Compound  Symmetry  Case  Theory  Remark  Result
Al0.4Ta0.27Sr0.24Si0.09O1.7 glass  -  -  an ML model of a learned potential  -  density 4.80 g/cm³
Ta2Bi4O3F12  P2/c, No. 13  -  ML-r²SCAN  -  predicted band gap 0.42 eV
Ca2BiO2(TaO4)  Cmc2_1, No. 36  -  ML-r2SCAN+rVV10  -  mean lattice thermal conductivity with one isotope of each element at 300 K by the Boltzmann equation in r2SCAN 1.58 W/(m K)
potassium thallium zinc sulfide (KTlZnS3)  Cc, No. 9  temperature: 300  ML-r2SCAN+rVV10  -  mean lattice thermal conductivity with one isotope of each element at 300 K by the Boltzmann equation in r2SCAN 0.79 W/(m K)
HfSc2Al9 intermetallic  P6_3/mmc, No. 194  (0001) surface  ML-r²SCAN  -  surface energy 1.34 J/m2
Nb0.59Te0.31Sc0.1O2.25 glass  -  -  ML-r2SCAN+rVV10  a learned potential made the glass  density 4.70 g/cm³
graphite/single-layer GeSe junction  -  -  ML-r2SCAN+rVV10  -  unrelaxed work of separation 0.37 J/m²
amorphous Si43Al35Ta22 oxynitride with 10% N  -  -  ML-r2SCAN+rVV10  a learned potential made the glass  Young's modulus 98 GPa
silicon aluminum boron oxynitride glass (Si0.62Al0.33B0.05O0.849N0.641)  -  -  ML-r2SCAN+rVV10  a learned potential made the glass  formation energy -2.12 eV/atom
ScAlSiO5  Pnma, No. 62  -  ML-HSE06  -  electronic permittivity 3.05
91SiO2-5.8La2O3-3.2TiO2 glass (mol%)  -  -  an ML model of a learned potential  -  density 2.61 g/cm³
Te0.57As0.28S0.08Si0.07 glass  -  -  ML-HSE06  a learned potential made the glass  predicted gap without tail states 1.49 eV
Co9Pt6SeO2  P-3m1, No. 164  -  ML-r²SCAN  -  bulk modulus 142 GPa
Ca4MgSn2N6  Fddd  -  ML-r²SCAN  -  static dielectric constant 26.1
β-Al1.5In0.5O3/β-Al0.5In0.5GaO3 on β-AlGaO3(−201)  -  -  an ML model of a dielectric-dependent hybrid + SOC  this method failed a lab check  hole barrier from the first layer into the second -0.47 eV
Sn(100) on Y2SiO5(−111) (X2 oxyorthosilicate structure)  -  -  ML-r2SCAN+rVV10 with HSE06 band edges  -  electron barrier 2.92 eV
strontium calcium germanide (SrCaGe)  Pnma, No. 62  (101) surface, from the bulk band edges  ML-r²SCAN  -  ionization energy 2.88 eV
NaZn2Cu3Ge2Te6S2  P-1  -  ML-r²SCAN  -  static dielectric constant 14.5
Cr2ZnGe  P21/m  -  ML-r²SCAN  -  mean linear thermal expansion at 300 K 17.4 ppm/K
InxGa1−xAs (x = 0.9375)/CdS1−xTex (x = 0.3125) heterojunction, (001) orientation, at the in-plane lattice constant of InP  -  -  ML-HSE06 + SOC  this method failed a lab check  hole barrier from the first layer into the second 0.57 eV
amorphous Al41Ba34Ca15Si10 oxide  -  -  ML-r²SCAN  a learned potential made the glass  static dielectric constant 11.3
Mn(BH4)2  P-4n2  -  ML-r2SCAN and HSE06  -  electronic permittivity 2.89
V2Mn3Ru3  R3m  (10-17) surface  ML-r²SCAN  -  adsorption energy of O by r2SCAN -1.98 eV
NiSb/ZnSe(001)  -  -  ML-r²SCAN  -  interface energy 0.98 J/m²
trigonal SrZn2As2(0001)/rhombohedral RbTmS2(0001)  -  -  ML-r2SCAN+rVV10 with HSE06 band edges  4f levels left out  valence offset (film less substrate) -0.74 eV
amorphous Co83Si8O6P3  -  -  ML-r²SCAN  a learned potential made the glass  density 8.12 g/cm³
bilayer AcS3  -  -  ML-r2SCAN+rVV10  this method failed a lab check  work of separation 0.304 J/m²
YBi3Zn2 intermetallic  P-62m, No. 189  -  ML-r²SCAN  -  plasma frequency 4.34 eV
Cu2VO4(OBr)  P2_12_12_1, No. 19  -  ML-r2SCAN+U  -  predicted band gap 0.79 eV
RbAu2Ga intermetallic  Pmna, No. 53  -  ML-r²SCAN  -  predicted band gap 0.00 eV
ZrW2/3C-SiC(100)  -  -  ML-r2SCAN with HSE06 band edges  this method failed a lab check  electron barrier 0.43 eV
amorphous Al65Ag16Ba15Ti4 oxide  -  -  ML-r2SCAN+rVV10  a learned potential made the glass  Young's modulus 91 GPa